Surrogate-model predictions for known or invented materials:

interface of Al$_{0.0625}$Ga$_{0.9375}$As$_{0.0625}$Sb$_{0.9375}$ with Al$_{0.9375}$In$_{0.0625}$Sb grown on GaSb(110)
functional: ML-HSE06 with spin–orbit coupling
remark: this method failed a lab check
conduction band offset (second layer relative to the first layer): 0.47 eV

non-crystalline Hf$_{0.49}$Ta$_{0.35}$Lu$_{0.16}$O$_{2.095}$
functional: ML-r²SCAN
remark: a learned potential made the glass
ε(0): 18.2

Ca5Sn2S [Cmcm]
functional: ML-r²SCAN
estimated VBM–CBM gap: 0.00 eV

CaMg$_2$/GaP(110) interface
functional: ML-r2SCAN with HSE06 band edges
remark: this method failed a lab check
E$_c$ − E$_F$ at the interface: 1.05 eV

NiBi2 on 3C-SiC(110)
functional: ML-r2SCAN with HSE06 band edges
remark: this method failed a lab check
E$_c$ − E$_F$ at the interface: 0.67 eV

P (phosphorus) [Cmce], dilute Sn solute
functional: ML-r2SCAN+rVV10
enthalpy of solution from the pure element: 0.92 eV

CH$_6$P$_2$O$_3$ [Pbcn]
functional: ML-r2SCAN+rVV10
CBM effective mass: 1.46 m₀

Sc2Zr3Ge4 [P21/c]
functional: ML-r²SCAN
bulk modulus B$_0$: 115 GPa

CoGe$_2$IrLa [I$\bar{4}$m2]
functional: ML-r²SCAN
bulk modulus B$_0$: 118 GPa

double-layer TiSe$_2$
functional: ML-r2SCAN+rVV10
remark: this method failed a lab check
interlayer separation energy: 0.329 J/m^2

AlCdCuS$_3$(010) surface [Cm]
functional: ML-r²SCAN
E$_{ads}$ of CO (r2SCAN): -0.72 eV

non-crystalline In$_{0.56}$Al$_{0.44}$O$_{1.5}$
functional: ML-r2SCAN+rVV10
remark: a learned potential made the glass
mass density (ρ): 5.41 g/cm3